At the ML-r²SCAN+rVV10 level, the Be2PbSiP4(102) surface in I-4 shows a VBM depth below vacuum of 5.23 eV. According to ML-r²SCAN, the Cs4GdTaRhO9(110) surface in Cmcm has a VBM depth below vacuum of 3.41 eV. According to ML-r²SCAN, the AlTiVO6(010) surface in Pc has a VBM depth below vacuum of 7.89 eV. At the ML-r²SCAN+rVV10 level, the (010) surface of AsTeS2 in P1 shows a VBM depth below vacuum of 5.41 eV. According to ML-r²SCAN+U, the CaTi2O5(110) surface in Cmcm has a VBM depth below vacuum of 6.47 eV. At the ML-r²SCAN level, the stannite Ag2CdSnSe4(001) surface shows a VBM depth below vacuum of 5.37 eV. According to ML-r²SCAN, the CuAs2O6(11-1) surface in P21/c has a VBM depth below vacuum of 7.68 eV. According to ML-r²SCAN+U, the (001) surface of As2O3 in P21/c has a VBM depth below vacuum of 6.25 eV.